Estimates, from a fitted model

For each compound: ML-estimated forbidden gap [electron volts]; ML-estimated Young's modulus E [GPa]; ML-estimated point of fusion [K]; ML-estimated linear thermal expansion coefficient [ppm/K]; ML-estimated average volume per atom [Å³]
Ba6ScCr(BO3)6: 3.78 112 1810 11.9 13.30
In0.4Sc0.6AlCO: 1.55 232 1918 7.7 12.07
KSrPSe0.2S3.8: 3.53 32.3 1117 22.9 26.2
Ga0.99Cd0.01Sb0.98Te0.02: 0.71 77 945 6.5 28.6
Te0.9Mo0.1O2: 3.21 61 948 15.6 14.58
Si0.06P0.94: 1.44 48.7 837 11.5 21.4
MnAg2HgSe4: 0.78 35.2 992 6.8 25.4
K2Te0.2Se0.8I6: 1.37 15.3 692 40.0 40.6
In0.0615Ga0.5535Cu0.65Ge0.375S2: 2.29 76 1232 9.1 20.0
K2MgSnS4: 3.04 31.3 1157 24.7 26.0
Zn1.67Cd1.33P2: 1.01 77 1178 13.8 19.94
SmGaS3: 2.45 81 1385 11.8 21.5
Co2.8In0.2O4: 1.44 201 1690 9.6 9.42
KNb(GeO3)3: 4.13 90 1474 6.1 15.11
K3Ca3TlF12: 6.36 58 1088 22.4 15.89
Mn11P6O26: 5.29 101 1546 9.4 11.82
AgSc(SO4)2: 4.80 69 1089 9.7 12.93
BeGeSn0.15P1.85: 1.62 146 1434 5.6 17.87
Sb(AgTe)3: 1.04 19.5 730 18.2 27.7
HfH2O3: 5.61 154 1298 10.1 8.85
Pr0.2Sm1.8O3: 4.86 154 2426 10.0 15.60
Sr3In(PO4)3: 4.98 104 1695 11.2 13.25
Sr1.75La0.25Bi: 0.13 48.5 1661 18.0 37.9
BaCs0.4Li0.6F3: 10.01 70 1195 29.9 16.19
CeSBr: 2.54 61 1610 16.4 27.0
CsTaBi2O6: 3.04 98 1417 10.0 16.61
Cd0.01Zn0.99Te: 2.26 60 1499 8.2 28.2
Pb5Br11: 3.79 19.0 636 30.6 30.2
Li3SbS4: 2.83 33.5 979 15.1 21.4
ErTlO2: 2.64 101 1695 12.8 16.67
FeAlON: 1.84 203 2006 7.7 10.71
ScNb2NS5: 1.14 104 1597 9.2 18.57